Provenance: each value below was estimated by a machine-learned model emulating the named method, and none was calculated or measured. Some random noise has been added.

Applied to the Mn_i defect at the buried interface of Pd3Sn-covered SiGe(001) (remark: an idealized interface), ML-r2SCAN gives the interface segregation energy (referenced to the dopant inside the semiconductor, negative if the best interface site attracts it) as -1.5 eV.
In ML-HSE06, the association energy (energy released on pairing, with all species neutral) associated with a complex of one Be atom in place of a host Si atom and P at a site normally held by Ge at nearest-neighbour separation in SiGe (F-43m) is 2.1 eV.
For N on the P sublattice and Se substituting for P in adjacent positions in the zinc-blende GaP lattice (remark: all defects neutral), the defect-defect binding energy expected from ML-HSE06 is 0.86 eV.
The entry for an extra Hf atom between lattice sites at an interface site in the NbB2/Si(110) stack (remark: an idealized interface) records the ML-r2SCAN best-site segregation energy (interface minus semiconductor interior) as -2.8 eV.
ML-HSE06 puts the association energy (energy released on pairing, with all species neutral) for Nb at a site normally held by Al and Fe at an interstitial site in adjacent positions in the α-Al2O3 lattice at 0.6 eV.
With exchange and correlation described by ML-r2SCAN, the energy of segregation (dopant at the optimal interface site minus dopant in the semiconductor) for C on the Si sublattice at the plane of contact between PtIn2 (relaxed from COD 9009697) and Si(111) (remark: an idealized interface) is -1.1 eV.
Note on Ba on the Ge sublattice next to interstitial Mn in SiGe, ordered as zinc blende (the real alloy is random): neutral-pair binding energy with ML-HSE06 is 2.8 eV.
The ML-r2SCAN functional places the best-site segregation energy for the Ti interstitial at the NbB/Si(001) interface (remark: an idealized interface) at -2.7 eV.
This section concerns an interstitial Pd atom at the interface that Si(110) forms with Ti (hcp) (remark: an idealized interface), whose interface segregation energy (lowest-energy interface site minus semiconductor bulk site) in ML-r2SCAN is about -2.35 eV.
The value we adopt for the ML-HSE06 pairwise binding energy of monolayer MoSe2 containing a single vanadium atom replacing Mo and a vacant Mo site as nearest neighbours (remark: all defects neutral) is 1.0 eV.
The ML-r2SCAN work of adhesion (energy per area to part the interface into relaxed surfaces, leaving the impurity where the energy is lower) for fluorite-type CeO2(111) coated with Pt(111), with 11.2 atoms of Si per square nanometre at the boundary (remark: not checked against measurements) is about 1.3 J/m².
